* trigonal GeLi2S2 (No. 164): ML-r2SCAN hole Fröhlich coupling constant 2.9
* orthorhombic LiNSr (No. 62): ML-r2SCAN hole Fröhlich coupling constant 2.9
* triclinic BaF8Sn2Zn (No. 2): ML-r²SCAN+rVV10 and r²SCAN hole Fröhlich coupling constant 9
* triclinic AgK6Sb5Sm2Sr (No. 2): ML-r²SCAN+rVV10 and r²SCAN hole Fröhlich coupling constant 2.0